Estimates for ideal, clean interfaces

## P63/mmc Hf2S(0001) on P63/mmc Zr(10-11)
ML-r²SCAN+rVV10 results
work of separation: 4.2 J/m²

## Ce (111)–MgF$_{2}$ (100) interface
ML-r²SCAN+rVV10 results
remark: this method failed a lab check: a work of adhesion's change between two substrates
work of separation: 0.6 J/m²

## V$_{3}$Sb (100)/LaCd (100) interface
ML-r²SCAN+rVV10 results
work of separation: 2.5 J/m²

## Ti$_{8}$Se$_{3}$ (001)/NaCl (110) interface
ML-r²SCAN+rVV10 results
remark: this method failed a lab check: work of separation
work of separation: 0.7 J/m²

## FeB (210)/ErMg (110) interface
ML-r²SCAN+rVV10 results
work of separation: 3 J/m²

## Na (111)/WSi$_{2}$ (110) interface
ML-r²SCAN+rVV10 results
work of separation: 1.3 J/m²

## TaB (010)/Ca$_{2}$SnO$_{4}$ (010) interface
ML-r²SCAN+rVV10 results
remark: this method failed a lab check: work of separation
work of separation: 3.7 J/m²

## C2/m Ni3Sn4(20-1) on P63/mmc Pt2B(0001)
ML-r²SCAN+rVV10 results
work of separation: 3 J/m²

## TaNi$_{3}$ (001)/tetragonal MoO$_{2}$ (100) interface
ML-r²SCAN+rVV10 results
work of separation: 2 J/m²

## Rh (100)/ThIr$_{5}$ (0001) interface
ML-r²SCAN+rVV10 results
work of separation: 5.3 J/m²

## Cu$_{3}$Au (100)/cubic C (100) interface
ML-r²SCAN+rVV10 results
remark: this method failed a lab check: work of separation
work of separation: 4 J/m²

## Sr (001)–NiSi (011) interface
ML-r²SCAN+rVV10 results
remark: this method has passed no lab check, and failed one on pairs that react
work of separation: 2.2 J/m²

## hexagonal Co (0001)/LiGa (110) interface
ML-r²SCAN+rVV10 results
work of separation: 2.9 J/m²

## LiGa (100)/RuSb$_{2}$ (010) interface
ML-r²SCAN+rVV10 results
remark: this method failed a lab check: work of separation
work of separation: 1.5 J/m²

## P-3m1 CaZn2P2(10-11) on R-3c InF3(01-12)
ML-r²SCAN+rVV10 results
work of separation: 0.8 J/m²

## Ti$_{3}$AlC (110)/BaZnF$_{4}$ (010) interface
ML-r²SCAN+rVV10 results
remark: this method failed a lab check: work of separation
work of separation: 1.7 J/m²